Estimated by a model fitted to DFT

Formula; Method; Remark; Work of separation [J m-2]
film of Nb5Ge3(110) on FeNi3(100); surrogate r2SCAN+rVV10; -; 4.84
Pd(001) coating on orthorhombic perovskite-structured LaScO3(010); surrogate r2SCAN+rVV10; this method failed a lab check: a work of adhesion's change between two substrates; 1.52
film of HfSi(001) on Ta2Ni(110); surrogate r2SCAN+rVV10; -; 3.92
P21/m ZrTe3(10-1) on Fd-3m Si(100); surrogate r2SCAN+rVV10; this method failed a lab check: work of separation; 1.5
film of ScAlO3(100) on MgTiO3(10-14); surrogate r2SCAN+rVV10; -; 2.44
Be(0001) coating on Sr-ended orthorhombic perovskite-structured SrHfO3(010); surrogate r2SCAN+rVV10; this method failed a lab check: a work of adhesion's change between two substrates; 1.01
film of LiZn(100) on Gd2BiO2(001); surrogate r2SCAN+rVV10; -; 1.79
film of CaO(100) on AlInP2(100) [zincblende (110)]; surrogate r2SCAN+rVV10; -; 0.84
Pm-3m TiRu(110) on Pm-3n Mo3Si(110); surrogate r2SCAN+rVV10; -; 4.56
film of HfRu(111) on Sb(0001); surrogate r2SCAN+rVV10; -; 3.04
film of YB12(110) on β-W(110); surrogate r2SCAN+rVV10; -; 6.81
film of RbTmO2(0001) on InSe(0001) [P-6m2]; surrogate r2SCAN+rVV10; -; 0.28
film of LuNbO4(010) on RbI(110); surrogate r2SCAN+rVV10; -; 0.32
R-3m Bi(01-12) on Im-3m Ir3Ge7(110); surrogate r2SCAN+rVV10; -; 1.25
CoAl(110) coating on W5Si3-structured W5Si3(101); surrogate r2SCAN+rVV10; this method has passed no lab check, and failed one on pairs that react; 3.99
Fd-3m YPt2(111) on Fm-3m Na2Se(111); surrogate r2SCAN+rVV10; this method failed a lab check: work of separation; 0.97
film of MnIr(101) on Y2BiO2(001); surrogate r2SCAN+rVV10; -; 2.56
film of ScAl3(100) on cubic HfO2(111); surrogate r2SCAN+rVV10; this method failed a lab check: work of separation; 1.14
film of NiSb2(010) on LaN(100); surrogate r2SCAN+rVV10; this method failed a lab check: work of separation; 1.11
film of trigonal SiO2(10-10) on FeSe2(010); surrogate r2SCAN+rVV10; -; 1.56
film of Sc3InN(100) on PtGe2(110); surrogate r2SCAN+rVV10; -; 2.64
film of FeNi3(100) on LaBi(100); surrogate r2SCAN+rVV10; -; 2.12
film of Ni2B(110) on GaAs(111)B; surrogate r2SCAN+rVV10; this method failed a lab check: work of separation; 3.13
AgMg(110) coating on V-ended A15-structured V3Si(111); surrogate r2SCAN+rVV10; this method has passed no lab check, and failed one on pairs that react; 2.52